A fitted model's guesses for real and hypothetical materials (not calculations)

In$_{5}$P$_{18}$ [Immm] / ML-r²SCAN+rVV10 / spectral width of the indefinite-permittivity range 0.001 eV
PdPt$_{2}$Zn$_{4}$ [R-3m] / ML-DFT (r2SCAN) / spectral width of the indefinite-permittivity range 0.000 eV
ZrTiSnC [P-3m1] / ML-DFT (r2SCAN) / spectral width of the indefinite-permittivity range 0.000 eV
ThIn2 [Imma] / ML-DFT (r2SCAN) / spectral width of the indefinite-permittivity range 0.000 eV